{"formula": "Mg5Te3", "sg": "P4/mmm, no. 123", "xc": "ML-r2SCAN", "ω_p [eV]": 3.20}
{"formula": "Ca3SnS4", "sg": "P-1", "case": "Na on Ca's site", "xc": "an ML model of the study of a defect (r2SCAN, against HSE06's band edges)", "remark": "further charges may be stable", "formation energy of the defect with the Fermi level at mid-gap, under growth conditions that favour it [eV]": -0.59}